Formula	Method	Grain-boundary segregation free energy ΔG_seg [eV]
aluminum containing dissolved vanadium at 900 kelvin	ML-DFT-r2SCAN	-0.21
rhodium containing dissolved iodine at 750 kelvin	ML-DFT-r2SCAN	-1.29
nickel containing dissolved iodine at 550 kelvin	ML-DFT-r2SCAN	-1.33
aluminum containing dissolved manganese at 800 kelvin	ML-DFT-r2SCAN	-0.09
platinum containing dissolved gold at 700 kelvin	ML-DFT-r2SCAN	-0.15
titanium containing dissolved zirconium at 600 kelvin	ML-DFT-r2SCAN	-0.16
aluminum containing dissolved molybdenum at 700 kelvin	ML-DFT-r2SCAN	-0.34
molybdenum containing dissolved phosphorus at 450 kelvin	ML-DFT-r2SCAN	-1.84
Cr in Rh at 600 K	ML-DFT-r2SCAN	-0.11
copper containing dissolved gold at 550 kelvin	ML-DFT-r2SCAN	-0.33
palladium containing dissolved antimony at 600 kelvin	ML-DFT-r2SCAN	-0.36
tungsten containing dissolved sulfur at 450 kelvin	ML-DFT-r2SCAN	-2.94
titanium containing dissolved manganese at 550 kelvin	ML-DFT-r2SCAN	-0.17
silver containing dissolved thallium at 500 kelvin	ML-DFT-r2SCAN	-0.26
Ru in Ti at 600 K	ML-DFT-r2SCAN	-0.54
titanium containing dissolved calcium at 800 kelvin	ML-DFT-r2SCAN	-0.31